Machine-learning estimates for known or invented materials

We ran ML-DFT-r2SCAN on the (10-11) surface plane of NbRhGa (space group #189) and found that its surface energy is 2.14 J/m2.